These calculated values have been blurred a little, so none is exact

wurtzite GaN in P63mc, Al on Ga's site next to C on N's site; approximate HSE06 hybrid DFT; binding energy Eb ((Al(Ga)–C(N))[1-] from Al(Ga)[0] + C(N)[1-], positive = bound) -0.45 eV
ferroelectric orthorhombic hafnium(IV) oxide, (Si(Hf)–Ti(Hf)) defect complex; approximate HSE06 hybrid DFT; binding energy Eb ((Si(Hf)–Ti(Hf))[1+] from Si(Hf)[1+] + Ti(Hf)[0], positive = bound) 0.68 eV
B1 magnesium monoxide, (V(Mg)–V(Mg)) defect complex; approximate HSE06 hybrid DFT; binding energy Eb ((V(Mg)–V(Mg))[2-] from V(Mg)[1-] + V(Mg)[1-], positive = bound) 0.35 eV
baddeleyite (zirconium(IV) oxide), (Ti(Zr)–V(O)) defect complex; approximate HSE06 hybrid DFT; binding energy Eb ((Ti(Zr)–V(O))[3+] from Ti(Zr)[1+] + V(O)[2+], positive = bound) 0.79 eV
α-quartz silicon(IV) oxide, (Ga(Si)–S(O)) defect complex; approximate HSE06 hybrid DFT; binding energy Eb ((Ga(Si)–S(O))[2+] from Ga(Si)[1+] + S(O)[1+], positive = bound) 3.54 eV
indium gallium zinc oxide in #10, (F(O)–F(i)) defect complex, alloy with ordered site occupancy; approximate HSE06 hybrid DFT (remark: F_i can rearrange into a lower defect); binding energy Eb (neutral defects, positive = bound) 3.19 eV
4H-SiC in P63mc, Be on Si's site next to vanadium (V, which isn't a vacancy) on Si's site; approximate HSE06 hybrid DFT; binding energy Eb (neutral defects, positive = bound) 2.06 eV
diamond-cubic germanium in #227, (B(Ge)–S(Ge)) defect complex; approximate HSE06 hybrid DFT; binding energy Eb ((B(Ge)–S(Ge))[0] from B(Ge)[1-] + S(Ge)[1+], positive = bound) 0.48 eV
wurtzite AlN in P63mc, C on N's site next to interstitial H; approximate HSE06 hybrid DFT (remark: C_N–H_i(+4) may not be converged; C_N(+5) may not be converged); binding energy Eb (EF at the VBM, positive = bound) -0.5 eV
zinc-blende SiGe, (P(Ge)–O(i)) defect complex, alloy with ordered site occupancy; approximate HSE06 hybrid DFT; binding energy Eb (EF at the VBM, positive = bound) 0.71 eV